Estimates, from a fitted model

For each compound: ML-estimated hardness [HV]; ML-estimated volume per atom [Å³]
RbH2AsO4, 140 14.18
KAl10, 320 19.63
NaLaTeO, 290 24.1
LaB3, 1700 12.85
NaSrSmS3, 230 24.6
Eu3Ga4, 260 25.6
VPd5Sn2 (P63/mmc), 390 15.88
Nb0.91Rh0.09, 370 17.54